Surrogate-model predictions

{"compound": "InGaZnO4", "space_group": "P2/m", "system": "Y on In's site next to a vacancy of O, an ordered alloy", "method": "ML-estimated HSE06", "complex binding energy with E_F at the conduction band's bottom [eV]": -0.2}
{"compound": "zinc-blende InP", "system": "C on P's site next to La on In's site", "method": "estimated HSE06", "binding energy with pair and constituents neutral [eV]": 0.28}